According to ML-r2SCAN, Hf in Pd at 400 K has an intergranular segregation free energy of -0.06 eV.
According to ML-r2SCAN with HSE06 band edges, Hf5Ge3 on ZnO(10-10) (remark: this method failed a lab check) has an electron injection barrier of -0.27 eV.
At the ML model of the study of adsorption in HSE06+D4 (starting from r2SCAN's structures) level, the (103) facet of Ti₅B₂Sb (I4/mcm) shows an adsorption energy E_ads of NH₃ calculated using HSE06 with the D4 dispersion correction of -1.59 eV.
At the ML-r2SCAN with HSE06 band edges level, the interface between Er₅Si₃ and H-terminated diamond(111) (remark: this method failed a lab check; 4f levels left out) shows an electron injection barrier of 3.97 eV.